Estimated by a model fitted to DFT

cubic InP(111)B/rhombohedral RbLaS2(0001) interface
functional: estimated r2SCAN+rVV10
work of separation: 0.5 J/m²

C2/c GdNbO4(010) on R-3c Fe2O3(01-12)
functional: estimated r2SCAN+rVV10
work of separation: 1.9 J/m²

tetragonal Hf3Si2(100)/tetragonal Ga2AsP(100) [zincblende (110)] interface
functional: estimated r2SCAN+rVV10
remark: this method failed a lab check: work of separation
work of separation: 2.4 J/m²

cubic LaPb3(100)/monoclinic ZnV2O6(10-1) interface
functional: estimated r2SCAN+rVV10
remark: this method failed a lab check: work of separation
work of separation: 1.7 J/m²

rhombohedral Sr2NI(0001)/cubic Li2S(110) interface
functional: estimated r2SCAN+rVV10
work of separation: 0.2 J/m²

cubic LaPb3(110)/tetragonal NbTe4(100) interface
functional: estimated r2SCAN+rVV10
work of separation: 1 J/m²

hexagonal Ti(0001)/orthorhombic Ag2BaSnSe4(001) interface
functional: estimated r2SCAN+rVV10
remark: this method failed a lab check: work of separation
work of separation: 2.6 J/m²

Fm-3m Co2MnGe(111) on P63/mmc ScAl3C3(0001)
functional: estimated r2SCAN+rVV10
remark: this method failed a lab check: work of separation
work of separation: 3.5 J/m²

cubic YH2(111)/tetragonal PdHg(110) interface
functional: estimated r2SCAN+rVV10
work of separation: 1.8 J/m²

cubic LuPd(100)/tetragonal Sn(101) interface
functional: estimated r2SCAN+rVV10
work of separation: 2.6 J/m²

cubic LaH2(111)/cubic PtAl(111) interface
functional: estimated r2SCAN+rVV10
work of separation: 3.1 J/m²

cubic YSe(100)/cubic SrF2(111) interface
functional: estimated r2SCAN+rVV10
remark: this method failed a lab check: work of separation
work of separation: 0.6 J/m²